# Output of a DFT surrogate for real and hypothetical materials (not calculations)

We ran ML-r²SCAN on Sc2BC2 [I4/mmm] and found that its R(550 nm) is 35 %.